Approximate values from a learned model for real and hypothetical materials:

formula & symmetry & functional & electronic part of the relative permittivity at the r²SCAN level \\
\hline
Cs₃Y₂P₃O₁₂ & C222₁, No. 20 & ML-DFT (r2SCAN) & 2.76 \\